LuCF<sub>6</sub> (R-3, no. 148), (01-12)-oriented surface, from the bulk band edges by ML-HSE → ionization energy 9.94 eV